Compound  Space group  Functional  Heat of formation [eV per atom]
C14H9Br2N  P-1  ML-r2SCAN+rVV10  0.1